Source of all values: a machine-learned model estimating the named method's output, not calculations or measurements. Some random noise has been added.

Density functional theory with ML-r2SCAN meta-GGA puts the relaxed work of separation for an overlayer of Ga(010) on 4H-type SiC(11-20) with 1.3e15 hydrogen atoms per square centimetre at the buried interface (remark: not checked against measurements) at 0.74 J/m^2.
With ML-r2SCAN meta-GGA, the separation energy per unit area (after relaxation, impurity kept on the side that minimizes the energy) for TiN(001) on Y2O3(110) with 7.6e14 atoms/cm² of zirconium between them (remark: not checked against measurements) is about 1.57 J/m^2.
Using ML-r2SCAN meta-GGA, we find that the film-substrate work of separation (including relaxation, with the impurity remaining on the surface where it is more stable) for a film of Cr(110) on YOF(0001) with fluorine at 13.1 atoms per nm² at the interface (remark: not checked against measurements) is about 0.2 J/m^2.
In ML-r2SCAN meta-GGA, the impurity-modified work of separation associated with an interface holding chlorine impurities at 2.2e14 cm⁻² between Zr(0001) and Sc2O3(110) (remark: not checked against measurements) is 1.1 J/m^2.
The ML-r²SCAN+rVV10 relaxed work of separation (impurity left on the energetically preferred surface) for the Mo(110)/tetragonal zirconia-type HfO2(001) interface with a sheet density of 6.3e14 oxygen atoms per cm² (remark: this method failed a lab check: a work of adhesion's change between two substrates) is 2.27 J/m^2.
For Sn(100) on MoO2(010) with manganese at an areal density of 8.4 nm^-2 between them (remark: this method has passed no lab check, and failed one on pairs that react), ML-r²SCAN+rVV10 gives the work of adhesion (energy per area to part the interface into relaxed surfaces, leaving the impurity where the energy is lower) as about 1.4 J/m^2.
The short answer is that the ML-r2SCAN meta-GGA relaxed adhesion energy (work per area to split the interface, minimized over which surface keeps the impurity) for a film of Al(001) on TaSi2(11-21) with 1.7 atoms of oxygen per square nanometre at the interface (remark: not checked against measurements) is 2.0 J/m^2.
